These calculated values have been blurred a little, so none is exact

We ran approximate HSE06 on diffusion of interstitial B in tetragonal zirconium oxide (space group P42/nmc, No. 137) (triply positive) (remark: With this defect the whole of the smaller supercell can distort from the tetragonal structure, and fall in r2SCAN by 0.2 eV) and found that its migration energy for two-dimensional diffusion in the (0 0 1) plane is 1.32 eV.
We ran approximate HSE06 on a nearest-neighbor C_O–F_O pair in ferroelectric orthorhombic hafnium dioxide (remark: the host may rearrange around C_O–F_O(+7); C_O–F_O(+7) may not be converged; the host may rearrange around C_O(+6); C_O(+6) may not be converged) and found that its pairing energy for Fermi level at the host's own trapped hole's level (positive if bound) is -1.83 eV.
We ran approximate HSE06 on N on O's site next to a vacancy of O in rutile SnO2 (space group P42/mnm) and found that its pairing energy for N_O^0 + V_O^2+ ⇌ (N_O-V_O)^2+ (positive if bound) is 0.33 eV.
When diffusion of interstitial Al in zinc-blende ZnSe (space group F-43m, No. 216) (triply positive) is calculated with approximate r²SCAN (remark: In r2SCAN a form with the displaced host atom further from the guest, or the host further rearranged, lies up to 0.2 eV below the lowest compact form), the 3D migration barrier is 1.11 eV.
We ran approximate HSE06 on a nearest-neighbor Al_Ga–Si_Ga pair in wurtzite gallium(III) nitride (space group P63mc, No. 186) and found that its pairing energy for neutral pair from neutral constituents (positive if bound) is 0.21 eV.
We ran approximate HSE06 on diffusion of interstitial Co in bulk 2H-tungsten(IV) selenide (space group P63/mmc, No. 194) (net charge 0, unpaired electrons: 1) (remark: At the lowest form or the saddle a carrier is only weakly bound, and spreads over much of the supercell) and found that its migration energy for two-dimensional diffusion in the (0 0 1) plane is 0.77 eV.
When a nearest-neighbor Si_B–V_B pair in zinc-blende boron monoarsenide is calculated with approximate HSE06, the pairing energy for neutral pair from neutral constituents (positive if bound) is 1.73 eV.
We ran approximate HSE06 on a nearest-neighbor H_i–H_i pair in theta-aluminium oxide and found that its pairing energy for H_i^- + H_i^- ⇌ (H_i-H_i)^2- (positive if bound) is -0.22 eV.
When a nearest-neighbor Te_As–V_Ga pair in ZB gallium(III) arsenide is calculated with approximate HSE06 (remark: v_Ga can rearrange into a lower defect), the pairing energy for Te_As^+ + V_Ga^- ⇌ (Te_As-V_Ga)^0 (positive if bound) is 1.25 eV.
We ran approximate HSE06 on a nearest-neighbor C_P–Mg_In pair in zinc-blende indium(III) phosphide (space group F-43m, No. 216) (remark: the host may rearrange around C_P–Mg_In(+2)) and found that its (2+/-) CTL above the VBM is -0.04 eV.
We ran approximate HSE06 on a nearest-neighbor C_N–Ge_Al pair in wurtzite aluminium nitride and found that its (+/0) CTL above the VBM is 0.94 eV.
We ran approximate r²SCAN on diffusion of interstitial Cl in 4H-carborundum (space group P63mc, No. 186) (singly positive) and found that its migration energy for two-dimensional diffusion in the (0 0 1) plane is 2.18 eV.
When a nearest-neighbor Ga_Hf–Sr_Hf pair in monoclinic ordered Hf0.5Zr0.5O2 (space group Pc, No. 7) (ordered mixed crystal) is calculated with approximate HSE06 (remark: the host may rearrange around Ga_Hf–Sr_Hf(0); the host may rearrange around Ga_Hf–Sr_Hf(-1)), the (0/-) CTL above the VBM is 0.69 eV.
When As migration by the interstitial mechanism in GeO2 (space group P3121) (α-quartz, charge +3) is calculated with approximate r²SCAN, the Em along [0 1 0] is 0.93 eV.
When Al on Si's site next to F on O's site in HfSiO4 (space group I41/amd) is calculated with approximate HSE06 (remark: Al_Si–F_O(-2) has rearranged away from the named sites; the host may rearrange around Al_Si–F_O(-2)), the (0/2-) CTL above the VBM is 6.37 eV.
We ran approximate HSE06 on a nearest-neighbor B_Ge–S_Ge pair in germanium-I and found that its pairing energy for B_Ge^- + S_Ge^2+ ⇌ (B_Ge-S_Ge)^+ (positive if bound) is 0.75 eV.
When a nearest-neighbor Se_S–Ti_Mo pair in 2H-molybdenum(IV) sulfide is calculated with approximate HSE06, the (-/2-) CTL above the VBM is 0.55 eV.
When a nearest-neighbor Si_C–C_i pair in cubic carbon (space group Fd-3m, No. 227) is calculated with approximate HSE06, the (+/0) CTL above the VBM is 1.05 eV.
When a vacancy of O next to a vacancy of Y in cubic Y2O3 (space group Ia-3) is calculated with approximate HSE06, the pairing energy for neutral pair from neutral constituents (positive if bound) is 6.37 eV.
When a nearest-neighbor V_B–V_N pair in cubic boron nitride is calculated with approximate HSE06, the (+/0) CTL above the VBM is 1.78 eV.
When As on Si's site next to Sn on Si's site in alpha-quartz SiO2 (space group P3221) is calculated with approximate HSE06 (remark: the host may rearrange around As_Si–Sn_Si(-1)), the pairing energy for As_Si^- + Sn_Si^0 ⇌ (As_Si-Sn_Si)^- (positive if bound) is 0.53 eV.
We ran approximate HSE06 on a nearest-neighbor Sc_Mg–Ti_Mg pair in B1 magnesia and found that its pairing energy for Sc_Mg^0 + Ti_Mg^0 ⇌ (Sc_Mg-Ti_Mg)^0 (positive if bound) is 0.57 eV.
We ran approximate HSE06 on a nearest-neighbor N_O–V_O pair in cubic scandium(III) oxide (space group Ia-3, No. 206) (remark: at or just beyond a band edge in HSE06) and found that its (-/2-) CTL above the VBM is 6.39 eV.
We ran approximate r²SCAN on diffusion of interstitial Be in tetragonal strontium titanium oxide (space group I4/mcm, No. 140) (doubly positive) and found that its 3D migration barrier is 1.67 eV.